Estimated by a model fitted to DFT

With ML-HSE06, we obtain for Mo substituting for Ga as a nearest neighbour of the C_i defect in zinc-blende GaAs (F-43m) a fixed-charge binding energy for Mo_Ga(+1) + C_i(0) → Mo_Ga–C_i(+1) of 0.81 eV.
Calculations on the nearest-neighbour pair of a single N atom replacing Si and an interstitial Fe atom in diamond cubic Si with ML-estimated HSE06 yield a binding energy for N_Si(0) + Fe_i(+1) → N_Si–Fe_i(+1) of 1.02 eV.
Calculations on the nearest-neighbour configuration of Cl substituting for O and a single Hf atom replacing Zr in monoclinic ZrO2 with estimated HSE06 yield a binding energy of the complex formed via Cl_O(+3) + Hf_Zr(0) → Cl_O–Hf_Zr(+3) of -0.04 eV.
With ML-HSE06, we obtain for a complex of Ti on the Ge site and Ti on the Ge site in quartz-type GeO2 a defect-pair binding energy for Ti_Ge(0) + Ti_Ge(0) → Ti_Ge–Ti_Ge(0) of 0.04 eV.
With surrogate HSE06, we obtain for a C_i interstitial beside iron on the aluminum site in wurtzite AlN a binding energy (positive if they attract) (Fe_Al(0) + C_i(+2) → Fe_Al–C_i(+2)) of 0.49 eV.
Calculations on substitutional lithium on the molybdenum sublattice beside hafnium in place of one molybdenum atom in bulk 2H-MoS2 with ML-predicted HSE06 yield a binding energy (positive if they attract) (between neutral defects) of 0.91 eV.
Calculations on P on the Ti sublattice with one C atom in place of a host O atom as its nearest neighbour in tetragonal SrTiO3 (I4/mcm) with ML-predicted HSE06 yield a fixed-charge binding energy (q = +3) of 1.36 eV.
With ML-predicted HSE06, we obtain for I on O's site next to Ti on Hf's site in HfO2 (Pca21) an energy gain upon I_O(+3) + Ti_Hf(0) → I_O–Ti_Hf(+3) of 1.1 eV.
Calculations on Zn occupying one Y site directly beside one Co atom in an interstitial position in bixbyite Y2O3 with surrogate HSE06 yield an energy released by the reaction Zn_Y(-3) + Co_i(0) → Zn_Y–Co_i(-3) of 0.97 eV.
Calculations on the K_Al-F_i complex in theta-Al2O3 with ML-predicted HSE06 yield an energy lowering upon pairing, K_Al(0) + F_i(0) → K_Al–F_i(0) of 1.62 eV.
With ML-HSE06, we obtain for Ni on the W sublattice and substitutional Fe on the W site side by side in 2H-WS2 a defect-pair binding energy for Fe_W(-2) + Ni_W(-1) → Fe_W–Ni_W(-3) of -0.56 eV.
With ML-estimated HSE06, we obtain for a nearest-neighbor pair of O replacing a Si atom and Ge at a Si site in α-quartz SiO2 a fixed-charge binding energy for Ge_Si(0) + O_Si(0) → Ge_Si–O_Si(0) of 0.31 eV.